Values estimated by a neural network for real and hypothetical materials:

[ML-DFT-r2SCAN] TiNi3 on AlGaAs2(001): interface energy E_int = 1.18 J m-2
[ML-DFT-r2SCAN] RhSn/AlSb(001) interface: interface energy E_int = 0.39 J m-2
[ML-DFT-r2SCAN] RhGe/InP(001) interface: interface energy E_int = 0.82 J m-2
[ML-DFT-r2SCAN] TaC/4H-SiC(0001) interface: interface energy E_int = 1.81 J m-2
[ML-DFT-r2SCAN] YIn3/O-terminated diamond(110) interface: interface energy E_int = -1.76 J m-2
[ML-DFT-r2SCAN] Ni2Si/InP(110) interface: interface energy E_int = 1.30 J m-2
[ML-DFT-r2SCAN] BeAu/GaN(000-1) interface: interface energy E_int = 0.28 J m-2
[ML-DFT-r2SCAN] NiSi2/AlP(001) interface: interface energy E_int = 0.84 J m-2
[ML-DFT-r2SCAN] ZrOs/In2AsP(001) interface: interface energy E_int = 0.22 J m-2
[ML-DFT-r2SCAN] TaRu/O-terminated diamond(001) interface: interface energy E_int = -3.49 J m-2
[ML-DFT-r2SCAN] IrSn/AlGaAs2(001) interface: interface energy E_int = 0.86 J m-2
[ML-DFT-r2SCAN] ErS on AlGaN2(0001): interface energy E_int = 0.40 J m-2